Calculated results with some random noise added

ferroelectric orthorhombic HfO2, La at a Hf site beside Al replacing a Hf atom by approximate HSE06 (remark: the host may rearrange around Al_Hf–La_Hf(0)) => ε(0/-2) above the valence band maximum 1.25 eV
SiC, Au(i)^+1, 4H by approximate r2SCAN => hopping barrier for long-range diffusion (within the (0 0 1) plane) 0.86 eV
InGaZnO4 in P2/m, 1NN complex of one Ga atom in place of a host Zn atom with the O interstitial, an ordered alloy by approximate HSE06 => binding energy in the neutral charge state 0.17 eV
β-Ga2O3, substitutional Al on the Ga site directly beside Be at a site normally held by Ga by approximate HSE06 => binding energy for Al_Ga(0) + Be_Ga(-1) → Al_Ga–Be_Ga(-1) -0.22 eV
α-quartz SiO2 in P3221, interstitial K with S substituting for O as its nearest neighbour by approximate HSE06 (remark: S_O–K_i(+1) is lower with its parts further apart) => fixed-charge binding energy for S_O(0) + K_i(+1) → S_O–K_i(+1) 0.51 eV